Surrogate-model predictions for possibly hypothetical materials:

ML-r²SCAN predicts that Te4AsPPd2Se4 [P63] has a mean electron mass of 0.72 m_e.
ML-r²SCAN+U predicts that K₂SnO₂ [P2₁2₁2₁, no. 19] has a mean electron mass of 1.60 m_e.
ML-r²SCAN+rVV10 predicts that RbS₃ [P1̄, no. 2] has a mean electron mass of 1.18 m_e.
ML-r²SCAN gives CaRhS₂F [P2₁/m, no. 11] a mean electron mass of 0.70 m_e.
ML-r²SCAN+rVV10 predicts that Rb₂Mg₃Br₈ [C2/m, no. 12] has a mean electron mass of 0.35 m_e.
ML-r²SCAN gives SrSeO₄ [P6₄22, no. 181] a mean electron mass of 0.61 m_e.
ML-r²SCAN+rVV10 predicts that Cs₄H₂BrCl [P2/m, no. 10] has a mean electron mass of 0.61 m_e.
ML-r²SCAN+U+rVV10 predicts that NaNiBr₃ [P6₃/mmc, no. 194] has a mean electron mass of 7.0 m_e.